monoclinic PbTi₃O₇(001) covered by tetragonal InGaSb₂(100) [zincblende (110)] was studied in ML-r²SCAN+rVV10 with HSE06 band edges, where its valence offset (film less substrate) equals 2.34 eV.
cubic RuTe₂(100) covered by tetragonal NiF₂(100) was studied in ML-r²SCAN+rVV10 with HSE06 band edges, where its valence offset (film less substrate) equals -2.63 eV.
tetragonal ZnF₂(100) covered by cubic MgRh₂O₄(110) was studied in ML-r²SCAN+rVV10 with HSE06 band edges, where its valence offset (film less substrate) equals 3.35 eV.
P63mc AlN(10-10) on Pm-3m CsPbCl3(110) was studied in ML-r²SCAN+rVV10 with HSE06 band edges, where its valence offset (film less substrate) equals -1.67 eV.
Within ML-r²SCAN+rVV10 with HSE06 band edges, cubic KF(100) covered by monoclinic PbTi₃O₇(001) is found to have a valence offset (film less substrate) of 3.00 eV.
Within ML-r²SCAN+rVV10 with HSE06 band edges, trigonal Ge₃N₄(10-10) covered by tetragonal LaSF(001) is found to have a valence offset (film less substrate) of -0.63 eV.
Within ML-r²SCAN+rVV10 with HSE06 band edges, orthorhombic ZrO₂(110) covered by cubic Gd₂Ti₂O₇(110) (remark: 4f levels left out) is found to have a valence offset (film less substrate) of -0.43 eV.
Within ML-r²SCAN+rVV10 with HSE06 band edges, Fm-3m HgF2(100) on P63/mmc MoTe2(0001) is found to have a valence offset (film less substrate) of -2.09 eV.
Within ML-r²SCAN+rVV10 with HSE06 band edges, rhombohedral YOF(01-12) covered by rhombohedral PrAlO₃(0001), fit 2 (remark: 4f levels left out) is found to have a valence offset (film less substrate) of 0.08 eV.
Pnnm CaCl2(010) on Pnma GeSe(001) was studied in ML-r²SCAN+rVV10 with HSE06 band edges, where its valence offset (film less substrate) equals -3.28 eV.
Within ML-r²SCAN+rVV10 with HSE06 band edges, orthorhombic BiCuS₂(001) covered by cubic GeTe(100) is found to have a valence offset (film less substrate) of 1.37 eV.
Within ML-r²SCAN+rVV10 with HSE06 band edges, cubic Si(111) covered by orthorhombic CdP₂(110) is found to have a valence offset (film less substrate) of -0.58 eV.